In0.75Ga0.25As0.4375P0.5625/In0.25Ga0.75As0.0625P0.9375 heterojunction, pseudomorphic on In0.5625Al0.4375P(001)
functional: ML-HSE06 + spin-orbit coupling
remark: this method failed a lab check
conduction-band offset (In0.25Ga0.75As0.0625P0.9375 minus In0.75Ga0.25As0.4375P0.5625): 0.5 eV

PbW4O12 (Im-3m), neutral vacant oxygen site, at the O-rich extreme
functional: ML-r2SCAN
energy of formation: 5.4 eV

Mg3CdHg2Te6 (Cm)
functional: ML-HSE06
estimated bandgap energy: 1.7 eV

Ba2Au7Pt (Cmmm)
functional: ML-r2SCAN
formation energy per atom: -0.5 eV per atom

BaAgInTe2 (R3m)
functional: ML-r2SCAN
effective mass of holes: 0.5 mₑ

Ba3Ni gate electrode on ZrO2, interfacial oxygen 7 nm⁻²
functional: ML-r2SCAN
remark: a learned potential made the glass
rigid work of separation: 2.9 J/m²

Mg9Rh4Cu5Sb9 (100) surface (I-4m2)
functional: ML-r2SCAN
energy of hydrogen adsorption with the regularized-restored SCAN (r²SCAN) functional: -0.4 eV

HfIrPtRh9 (P-3m1)
functional: ML-r2SCAN
formation energy per atom: -0.3 eV per atom

MgZr4P3 (11-22) surface (P63/mmc)
functional: ML-r2SCAN
E_surf: 1.5 J/m²

TaTi2WN4 (P63/mmc)
functional: ML-r2SCAN
bulk modulus: 329 GPa

CsLiNpS3 (Cmcm)
functional: ML-r2SCAN+rVV10
electron effective mass: 6 mₑ

La6WO12 (R-3), (11-20) surface, from the bulk band edges
functional: ML-HSE06
E_vac − E_VBM: 4.5 eV

Nb2PtAl (211) surface (P4/mmm)
functional: ML-r2SCAN
WF: 4.2 eV

In3As4Br9 (R3m)
functional: ML-r2SCAN+rVV10
effective mass of holes: 1.7 mₑ

MnFePo2 (Pccm)
functional: ML-HSE06
estimated bandgap energy: 1.2 eV

Hf4C2BiSe (P-6m2)
functional: ML-r2SCAN
average linear thermal expansion coefficient at 300 K: 8 ×10⁻⁶ K⁻¹

InAsP (P content 37.5%)/InP heterojunction, pseudomorphic on In0.125Ga0.875P(001)
functional: ML-HSE06 + spin-orbit coupling
remark: this method failed a lab check
conduction-band offset (InP minus InAs0.625P0.375): 0.3 eV

amorphous Si89Sr11 oxide
functional: ML-HSE06
remark: a learned potential made the glass
estimated bandgap energy with band tails included: 5.6 eV

amorphous 62Bi2O3-38Ta2O5 (mol%)
functional: ML-r2SCAN+rVV10
remark: a learned potential made the glass
elastic modulus: 61 GPa

crystalline CdPtC2 gate electrode on Al2O3
functional: ML-r2SCAN
remark: a learned potential made the glass; this method failed a lab check
WF_eff: 4.3 eV

SrPtZn2Ge (C2/m)
functional: ML-r2SCAN
estimated bandgap energy: 0.0 eV

glassy K0.53Zr0.47O1.21
functional: ML-r2SCAN+rVV10
remark: a learned potential made the glass
elastic modulus: 52 GPa

monoclinic CaGa2O4, gallium antisite on the calcium site
functional: ML-DD-RSH-CAM
remark: further charges may be stable
acceptor ionization energy (0/-): 5.5 eV

Ag(111) on YPO4(100) (zircon structure)
functional: ML-r2SCAN+rVV10
remark: this method failed a lab check
interfacial cleavage energy: 0.6 J/m²